ML-r2SCAN shifted to the HSE06 gap predicts that La<sub>4</sub>CuO<sub>7</sub> in No. 12 has a n<sub>∞</sub> of 2.1. ML-r2SCAN+rVV10 shifted to the HSE06 gap predicts that RbLaCl4 in C2/c has a n<sub>∞</sub> of 1.7. ML-r2SCAN+U+rVV10 shifted to the HSE06 gap predicts that MnSnCl<sub>6</sub> in No. 12 has a n<sub>∞</sub> of 1.9. ML-r2SCAN shifted to the HSE06 gap gives Rb<sub>6</sub>SrSi<sub>2</sub>S<sub>8</sub> in No. 2 a n<sub>∞</sub> of 1.9.